- In2AlSb3 (I-4m2), temperature: 300: ML-r²SCAN mean lattice thermal conductivity with one isotope of each element at 300 K by the Boltzmann equation in r2SCAN 12.3 W/(m K)
- amorphous Si44V28Al22Sr6 oxide: an ML model of a learned potential density 2.79 g/cm³
- a-Nb0.8Sr0.2Se1.6N0.4/GaN insulator-semiconductor interface: ML-r2SCAN with hybrid band edges (remark: a learned potential made the glass; this method failed a lab check) electron barrier 0.72 eV
- Ca4RhO6 (R-3c): ML-HSE06 electronic permittivity 4.68